orthorhombic NiCe2B10 (Pbam) | ML-DFT (r2SCAN) | colour CIELAB (L*) 71.8
trigonal ordered SrPd2Sn1.5Ge0.5 (P3m1) | ML-DFT (r2SCAN) | interband ε2 (3 eV) 4.75
orthorhombic CdAg2SiS4 (Pna21), at 300 K | ML-DFT (r2SCAN) | lattice thermal conductivity (c) 0.57 W/(m K)
TiMg9Zn3 (C2/m) | ML-DFT (r2SCAN) | sunlight absorbed by an opaque piece 27.5 %